Estimated by a model fitted to DFT

At the estimated hybrid DFT (HSE06) level, the Nb–Ga complex (Nb_Zn–Ga_Zn) in ZnGaInO4 in P2/m (an ordered alloy) shows a binding energy (Ga_Zn⁺ + Nb_Zn²⁺ ⇌ (Ga_Zn–Nb_Zn)³⁺, positive = bound) of -0.61 eV.
At the ML-predicted hybrid DFT (HSE06) level, the O–C complex (O_i–C_N) in wurtzite AlN in P63mc shows a binding energy (neutral pair from neutral constituents, positive = bound) of 1.32 eV.
At the ML-hybrid DFT (HSE06) level, Br on S's site next to Cl on S's site in 2H-MoS2 in P63/mmc shows a binding energy (neutral pair from neutral constituents, positive = bound) of 0.09 eV.
According to estimated hybrid DFT (HSE06), B on Hf's site next to C on Hf's site in monoclinic HfO2 in P21/c has a binding energy (B_Hf⁻ + C_Hf⁴⁻ ⇌ (B_Hf–C_Hf)⁵⁻, positive = bound) of 0.32 eV.
At the ML-estimated hybrid DFT (HSE06) level, a defect pair of a vanadium interstitial defect and Zn substituting for Al in corundum (Al2O3) shows a binding energy (Fermi energy at the valence band edge, positive = bound) of 0.29 eV.
According to estimated hybrid DFT (HSE06), B on Ge's site next to Be on Si's site in zinc-blende SiGe in F-43m (an ordered alloy) has a binding energy (B_Ge⁻ + Be_Si²⁻ ⇌ (B_Ge–Be_Si)³⁻, positive = bound) of -1.07 eV.
At the ML-predicted hybrid DFT (HSE06) level, the Zn–Mo complex (Zn_Si–Mo_Si) in sinoite (Si2N2O) shows a binding energy (neutral pair from neutral constituents, positive = bound) of 3.65 eV.
At the surrogate hybrid DFT (HSE06) level, Pd on C's site next to interstitial H in C in Fd-3m shows a binding energy (neutral pair from neutral constituents, positive = bound) of 2.22 eV.
According to ML-hybrid DFT (HSE06), the Mn–La complex (Mn_i–La_In) in CuAu-type In0.5Ga0.5As (an ordered alloy) has a binding energy (La_In⁰ + Mn_i⁰ ⇌ (La_In–Mn_i)⁰, positive = bound) of 0.19 eV.
According to estimated hybrid DFT (HSE06), the Na–vacancy complex (Na_i–V_Ge) in diamond-cubic Ge in Fd-3m has a binding energy (V_Ge³⁻ + Na_i⁺ ⇌ (V_Ge–Na_i)²⁻, positive = bound) of 1.25 eV.
According to ML-predicted hybrid DFT (HSE06), the Ge–Ca complex (Ge_In–Ca_In) in bixbyite In2O3 in Ia-3 has a binding energy (Ca_In⁰ + Ge_In⁺ ⇌ (Ca_In–Ge_In)⁺, positive = bound) of 0.4 eV.
According to ML-estimated hybrid DFT (HSE06), the Ni–Mn complex (Ni_i–Mn_Zn) in wurtzite ZnO has a binding energy (Mn_Zn⁰ + Ni_i⁺ ⇌ (Mn_Zn–Ni_i)⁺, positive = bound) of 0.47 eV.